Surrogate-model predictions

| compound | theory | remark | W_sep [J/m^2] |
|---|---|---|---|
| P63/m Nb3S4(10-10) on Cmcm La3TaO7(001) | ML-estimated r2SCAN+rVV10 | this method failed a lab check: work of separation | 1.42 |